Output of a DFT surrogate for materials that may not exist:

Fe2Li2O5Zr (space group C2/m) | ML-r2SCAN+U | μ_0M 0.002 T
GaMn8 (space group Cmce) | ML-DFT-r2SCAN | μ_0M 0.135 T